According to ML-r2SCAN meta-GGA, triclinic RuAs$_4$ [P$\bar{1}$, #2] has a low-frequency dielectric constant of 24.3. At the ML-r2SCAN meta-GGA level, the Hf–O antisite pair in cubic HfO$_7$ [Im$\bar{3}$m, #229] (charge: 0) shows a site-exchange energy for two neighboring atoms of 4.87 eV. At the ML-r²SCAN+rVV10 with HSE06 band edges level, monoclinic Hf$_2$Te(100)/monoclinic BaTi$_2$O$_5$(10$\bar{1}$) (remark: this method failed a lab check) shows an E$_c$ − E$_F$ at the interface of 0.17 eV. At the ML-HSE06 hybrid DFT level, SrNdGaO4 [Pnma] shows an electronic part of the relative permittivity (ε$_{el}$) of 3.39.